Q: What does ML-r2SCAN+rVV10 with HSE06 band edges give for titanium aluminide (101) on top of orthorhombic perovskite-structured lanthanum gallate (120)?
A: The electron barrier is 1.69 eV.

Task: estimate the ML-r2SCAN+rVV10 with HSE06 band edges result for palladium(001) on top of Li-terminated γ-LiAlO2-structured lithium aluminate (101).
Answer: electron barrier 3.20 eV

Q: What does ML-r2SCAN+rVV10 with HSE06 band edges give for Rh(111) on ZrO2(001) (baddeleyite structure)?
A: The electron barrier is 1.75 eV.

Q: What does ML-r2SCAN+rVV10 with HSE06 band edges give for iridium(001) on top of orthorhombic perovskite-structured calcium titanate (100)?
A: The electron barrier is 0.52 eV.

Q: What does ML-r2SCAN+rVV10 with HSE06 band edges give for antimony(0001) on top of X1 oxyorthosilicate-structured lanthanum oxyorthosilicate (−101)?
A: The electron barrier is 3.51 eV.

Q: What does ML-r2SCAN+rVV10 with HSE06 band edges give for tin(100) on top of matlockite-structured bismuth oxychloride (001)?
A: The electron barrier is -0.08 eV.

Q: What does ML-r2SCAN+rVV10 with HSE06 band edges give for cobalt(0001) on top of scheelite-structured calcium molybdate (001)?
A: The electron barrier is 0.72 eV.

Q: What does ML-r2SCAN+rVV10 with HSE06 band edges give for osmium(0001) on top of ilmenite-structured zinc metatitanate (10−14)?
A: The electron barrier is 1.64 eV.